Machine-learned estimates follow: all values approximate what the named method would give, and none is a calculation or measurement. Some random noise has been added.

For the (Cd_Ge–Hfᵢ) defect complex in tetragonal GeO₂, the ML-estimated HSE06 Eb (positive if bound) for neutral defects is 5.7 eV.
Note that the ML-estimated r²SCAN work of separation after relaxation for the interface between Sc(0001) and TaN-terminated Ta2N(11-21) containing an amount of hydrogen equivalent to 1.00 ML (remark: not checked against measurements) is about 3.0 J m-2.
For the relaxed work of separation of the Ca(111)/N-terminated Ta2N(11-21) interface after the addition of 1.75 ML of boron (remark: not checked against measurements), ML-estimated r²SCAN yields 1.7 J m-2.
The short answer is that the ML-estimated HSE06 binding energy (neutral pair from neutral constituents, positive means attraction) for the gold–ruthenium complex (Au_i–Ru_i) in elemental silicon (Si) is 0.7 eV.
Checked the ML-estimated r2SCAN+rVV10 work of separation after relaxation for the interface between Ag(111) and baddeleyite-structured ZrO2(111) containing sulfur at 0.43 monolayer coverage (remark: this method failed a lab check: a work of adhesion's change between two substrates) and got 0.3 J m-2.
Next is interstitial copper at the interface of a-In0.8Nb0.2O1.7 on Si(001) (remark: an idealized interface; a learned potential made the glass), where ML-estimated r²SCAN puts the bulk-to-interface segregation energy at about 0.10 eV.
ML-estimated HSE06 | the Cl_i defect bound to the CV cluster in diamond cubic Si (Fd-3m) | incremental binding energy (separate cluster and interstitial minus the combined complex, all neutral) | about 4.27 eV
If ML-estimated HSE06 is used for the (O$_{\mathrm{i}}$ + F$_{\mathrm{Ge}}$) complex in α-Ge, the resulting pair binding energy (neutral pair from neutral constituents, positive = bound) is 1.29 eV.
Using ML-estimated HSE06, we find that the association energy (energy released on pairing) for neutral pair from neutral constituents for Ca on Be's site next to interstitial Cl in wurtzite BeO (P63mc) is 0.9 eV.
The ML-estimated r²SCAN result for the dopant segregation energy (positive if the dopant prefers the semiconductor interior to every interface site) of Na on Si(001) with a single nitrogen interstitial at the interface (remark: an idealized interface) is -1.7 eV.
For a system consisting of a vanadium-on-Cu substitution paired with the O self-interstitial in Cu2O (Pn-3m, #224), the ML-estimated HSE06 E_bind (energy released on pairing) for neutral defects is 3.2 eV.
The relaxed separation work that ML-estimated r²SCAN assigns to a film of K(110) on TiN(110) with carbon at 1.50 monolayer coverage at the interface (remark: not checked against measurements) is 0.7 J m-2.
Checked the ML-estimated HSE06 Eb (positive = bound) for neutral defects for a Ta–Be defect pair (Ta_Si–Be_Si) in zinc-blende Si0.5Ge0.5 (an ordered alloy) and got about 1.1 eV.
The ML-estimated HSE06 result for the binding energy (neutral pair from neutral constituents, energy released on pairing) of the complex formed by a vanadium substitutional and a Ru substitutional in silicon-I is 2.23 eV.
Evaluating the bulk-to-interface segregation energy for the NiSi/SiGe(001) heterointerface hosting tin on the Si sublattice (remark: an idealized interface) with ML-estimated r²SCAN gives -0.8 eV.
As for the complex formed when a single molybdenum interstitial joins a cluster of one Se substituted next to a vacancy in Si, the incremental binding energy (separate cluster and interstitial minus the combined complex, all neutral) with ML-estimated HSE06 comes out at 3.15 eV.
The film-substrate work of separation (including relaxation, with the impurity remaining on the surface where it is more stable) obtained with ML-estimated r2SCAN+rVV10 for the interface between CuPd(110) and PbF2(111) containing 4.2 atoms/nm² of manganese (remark: this method failed a lab check: a work of adhesion's change between two substrates) is about 1.0 J m-2.
